Surrogate-model predictions

- monoclinic HfO2 in P21/c, interstitial N with the Lu_Hf substitutional defect as its nearest neighbour: estimated HSE06 binding energy when E_F lies at the host's own trapped hole's level 0.6 eV